Estimates, from a fitted model

Columns: ML-estimated band gap E_g [eV]; ML-estimated atomic volume Ω [Å³]; ML-estimated low-frequency dielectric constant
YH2ClO5 (P21) is 6.62 11.74 7.1
CrN6O6 is 2.99 14.88 4.23
Cu2BeGeSe4 is 1.62 20.2 10.9
ZrRb2TeO6 is 3.69 13.83 17.4
BaSiSe3 is 2.83 28.8 11.2
CaMg0.63Zn1.37As2 is 1.29 21.7 16.8
Tl2Bi3S7Br is 1.24 26.2 54
Li0.59Mg0.41Ge1.1Ga0.9N3 is 3.67 11.50 9.7
Ni3Al2O12H12 is 3.97 7.44 7.9
ZnCu2GeTe3.6Se0.4 is 0.81 26.1 14.4
Bi4Sr11Se6O11 is 1.81 21.5 22.2
YInZnO4 (I-4) is 3.68 13.25 11.7
Cs2As is 0.51 41.8 12.1
HgTa2Se2S4 is 0.72 21.9 29.3
Y2TeS2 (P-3m1) is 2.48 27.6 14.3
Al4SnSe7 is 2.94 26.0 13.1
CdSr2N2 is 1.31 20.2 15.3
K1.98Cu0.02TiO3 is 3.71 16.60 11.0
Pb0.97Cd0.03S is 0.49 26.1 215
Pb2SeS4F2 is 1.90 22.1 29.0
Er4Si3O9F6 is 7.64 12.08 9.0
Ru0.25Os0.75S2 is 1.72 14.82 17.8
YCdAgTe3 is 1.23 30.0 15.3
Si3Se4O14 is 5.71 12.77 6.6